ML estimates (not first-principles results)

Task: estimate the ML-r2SCAN result for Y2Fe10Bi2N3 (space group P-3m1, No. 164).
Answer: states at Fermi level 0.485 per eV per atom

Task: estimate the ML-r2SCAN result for Ga4PtAs3 (space group I-42m).
Answer: states at Fermi level 0.274 per eV per atom

Task: estimate the ML-r2SCAN result for Ca2InMg2 (space group C2/m).
Answer: states at Fermi level 0.562 per eV per atom

Task: estimate the ML-r2SCAN result for TaW2V (space group P1, No. 1).
Answer: states at Fermi level 0.72 per eV per atom